Estimates for ideal, clean interfaces

According to ML-predicted r2SCAN+rVV10, tetragonal RbAlF4(001)/cubic Y2Ti2O7(100) has a work of separation per unit area of 0.23 J/m².

According to ML-predicted r2SCAN+rVV10, Nb(110) on NbSi2(11−21) (remark: this method has passed no lab check, and failed one on pairs that react) has an interface separation energy of 4.19 J/m².

At the ML-predicted r2SCAN+rVV10 level, I4/mmm Sr2TiO4(001) on Cmce Ba2PdF6(100) shows a work of separation per unit area of 0.84 J/m².

According to ML-predicted r2SCAN+rVV10, body-centered cubic Li(110)/tetragonal PbClF(001) (remark: this method failed a lab check: work of separation) has a work of separation per unit area of 1.01 J/m².

According to ML-predicted r2SCAN+rVV10, Tl(0001) on Si-ended Ti3SiC2(0001) (312 MAX structure) (remark: this method has passed no lab check, and failed one on pairs that react) has an interface separation energy of 1.31 J/m².

At the ML-predicted r2SCAN+rVV10 level, Fddd RuGa2(001) on R-3m Tl2O(0001) shows a work of separation per unit area of 0.91 J/m².

At the ML-predicted r2SCAN+rVV10 level, orthorhombic Cu3Sn(001)/cubic Ca(100) shows a work of separation per unit area of 1.74 J/m².

According to ML-predicted r2SCAN+rVV10, CuAu-type NbIr(110)/hexagonal Ru7B3(10-10) has a work of separation per unit area of 5.18 J/m².

According to ML-predicted r2SCAN+rVV10, cubic LaPb3(110)/α-Ti2Se(100) has a work of separation per unit area of 2.14 J/m².

At the ML-predicted r2SCAN+rVV10 level, hexagonal Dy(0001)/cubic HfO2(111) (remark: this method failed a lab check: work of separation) shows a work of separation per unit area of 2.1 J/m².

At the ML-predicted r2SCAN+rVV10 level, C11b TaNi2(110)/rutile-type RuO2(101) shows a work of separation per unit area of 3.81 J/m².

At the ML-predicted r2SCAN+rVV10 level, tetragonal NbP(001)/tetragonal TaRu(110) shows a work of separation per unit area of 5.03 J/m².

At the ML-predicted r2SCAN+rVV10 level, Zn(0001) on BaWO4(001) (remark: this method failed a lab check: a work of adhesion's change between two substrates) shows an interface separation energy of 0.34 J/m².

At the ML-predicted r2SCAN+rVV10 level, Im-3m K(110) on P42/mnm MgF2(100) (remark: this method failed a lab check: work of separation) shows a work of separation per unit area of 0.43 J/m².

According to ML-predicted r2SCAN+rVV10, bcc Cs(110)/tetragonal CuAlS2(101) (remark: this method failed a lab check: work of separation) has a work of separation per unit area of 0.88 J/m².

According to ML-predicted r2SCAN+rVV10, rhombohedral Ti5Al2C3(0001)/hexagonal Ta5N6(0001) has a work of separation per unit area of 2.66 J/m².